ML estimates for materials that may not exist (not calculations).

ML-r2SCAN+rVV10 predicts that paired La-on-Sb and Sb-on-La antisites in monoclinic LaSbTe3 (space group P2/m, #10) (charge: 0) has an energy to exchange two nearby atoms of 0.0 eV.
ML-r²SCAN predicts that paired Sb-on-Rh and Rh-on-Sb antisites in triclinic LaScTa2Sb4Rh4 (space group P-1, #2) (charge: 0) has an energy to exchange two nearby atoms of 2.8 eV.
ML-r²SCAN predicts that paired Ba-on-Zr and Zr-on-Ba antisites in cubic BaZrTe3 (space group Pm-3m, #221) (charge: 0) has an energy to exchange two nearby atoms of 3.4 eV.
ML-r2SCAN+rVV10 gives paired Te-on-Hg and Hg-on-Te antisites in trigonal HgTe4 (space group P3121, #152) (charge: 0) an energy to exchange two nearby atoms of 1.0 eV.
ML-r²SCAN gives paired Sn-on-Cu and Cu-on-Sn antisites in tetragonal SrCuSn3 (space group I4mm, #107) (charge: 0) an energy to exchange two nearby atoms of 1.0 eV.
ML-r²SCAN predicts that Pd and Y on each other's sites in YPdGa (space group Pnma) (charge: 0) has an energy to exchange two nearby atoms of 2.5 eV.
ML-r²SCAN gives paired N-on-Pt and Pt-on-N antisites in trigonal Cs2Pt(NO3)5 (space group P3221, #154) (charge: 0) an energy to exchange two nearby atoms of 2.9 eV.
ML-r2SCAN+rVV10 gives K and Li on each other's sites in KLiZnTeS (space group I-4m2) (charge: 0) an energy to exchange two nearby atoms of 2.0 eV.